Within ML-r2SCAN, amorphous Si91Ti9 oxynitride with 28% N (remark: a learned potential made the glass) is found to have a formation energy per atom of -2.32 eV atom⁻¹.
Within ML-r2SCAN, TaFeNi (space group No. 107) is found to have an ωp of 3.84 eV.